Learned estimates of DFT results for real and hypothetical materials (not simulated directly).

ML-HSE06 run on orthorhombic ordered InAs0.75P0.25 (Pmm2), C substitutional on P (remark: further charges may be stable) finished: acceptor ionization energy (-1/0) = 0.02 eV
ML-r2SCAN+rVV10 with HSE06 band edges run on hexagonal WSe2 (P63/mmc), Rh substitutional on W (remark: further charges may be stable) finished: acceptor ionization energy (-1/0) = 0.79 eV